Task: estimate the ML-r2SCAN+rVV10 result for a-WTe (atomic ratio W:Te = 8:92) (remark: a learned potential made the glass).
Answer: mass density ρ$_m$ 5.86 g cm⁻³

Task: estimate the ML-r2SCAN+rVV10 result for a-Nb–Ca–B–O (19.6 at.% Nb, 8.1 at.% Ca, 6.1 at.% B and 66.2 at.% O) (remark: a learned potential made the glass).
Answer: mass density ρ$_m$ 3.95 g cm⁻³